Neural-network predictions for possibly hypothetical materials.

ML-r²SCAN and r²SCAN+rVV10 predicts that Tl4BaSn3Se9 (space group R3, #146) has an electronic permittivity of 7.86. ML-r²SCAN+rVV10 with HSE06 band edges gives a Ru(0001)/BeAl2O4(101) stack an electron barrier of 4.71 eV. ML-r²SCAN+U predicts that Ca2MoF8 (space group C2/m) has an electron effective mass of 14.8 electron masses. ML-r²SCAN predicts that TiIr/Si(100), with Pt segregation has an interface energy of 0.22 J/m².